Predictions of a model fitted to DFT for real and hypothetical materials

We ran ML-r2SCAN on the (001) surface of TaSb2W3 (P4/nmm) and found that its work function is 4.3 eV.